Ga21Ge55Sb14Te10 glass was studied in ML-r2SCAN+D3 (remark: a learned potential made the glass), where its estimated band gap excluding tail states equals 1.28 eV.